Values estimated by a neural network for materials that may not exist (not first-principles results).

Rb2PbF6 in P-3m1 / ML-r2SCAN0 / electronic permittivity: 2.1
Ca2VC4 in Fd-3m / ML-DFT (r2SCAN) / formation energy: -0.1 eV/atom
P-3m1 Sc2C(0001) on Fm-3m PbS(110) / ML-r2SCAN+rVV10 (remark: this method failed a lab check) / work of separation: 2.6 J/m²
non-crystalline Al-Te-Si (35 at.% Te and 28 at.% Si, balance Al) / ML-r2SCAN+rVV10 (remark: a learned potential made the glass) / formation energy: -0.1 eV/atom